Neural-network predictions for possibly hypothetical materials (not simulated directly).

Calculations on orthorhombic AlInN2(100) [wurtzite (11-20)]/tetragonal K2MgH4(001) with ML-r2SCAN+rVV10 (remark: this method failed a lab check) yield a work of separation of 1.28 J/m².
With ML-r2SCAN+rVV10, we obtain for Fm-3m Rb2S(111) on Fd-3m C(111), fit 2 (remark: this method failed a lab check) a work of separation of 0.61 J/m².
With ML-r2SCAN+rVV10, we obtain for cubic AlP(110)/rhombohedral AlF3(10-14) (remark: this method failed a lab check) a work of separation of 1.09 J/m².
With ML-r2SCAN+rVV10, we obtain for hexagonal Pd2Ge(10-10)/cubic Fe(111) (remark: this method failed a lab check) a work of separation of 3.86 J/m².
Calculations on cubic Mo3Ga(110)/trigonal SiO2(10-11), lattice match 3 with ML-r2SCAN+rVV10 (remark: this method failed a lab check) yield a work of separation of 2.81 J/m².
With ML-r2SCAN+rVV10, we obtain for CrB-type TaB(010)/cubic TiN(100) (remark: this method failed a lab check) a work of separation of 3.57 J/m².
With ML-r2SCAN+rVV10, we obtain for Pnma LaYO3(001) on R-3 ZnGeO3(0001) (remark: this method failed a lab check) a work of separation of 1.35 J/m².
Calculations on orthorhombic Nb2B3(010)/trigonal Ge2Sb2Te5(0001) with ML-r2SCAN+rVV10 (remark: this method failed a lab check) yield a work of separation of 2.22 J/m².
With ML-r2SCAN+rVV10, we obtain for Fm-3m VN(100) on P21/m HfSe3(001) (remark: this method failed a lab check) a work of separation of 0.75 J/m².
Calculations on cubic HfC(100)/α-Pa(110), lattice match 2 with ML-r2SCAN+rVV10 (remark: this method failed a lab check) yield a work of separation of 2.82 J/m².
With ML-r2SCAN+rVV10, we obtain for F-43m InSb(110) on Immm K2PtS2(011), fit 2 (remark: this method failed a lab check) a work of separation of 0.26 J/m².
Calculations on I4/mmm TiH2(101) on I41/a BaMoO4(001) with ML-r2SCAN+rVV10 (remark: this method failed a lab check) yield a work of separation of 0.86 J/m².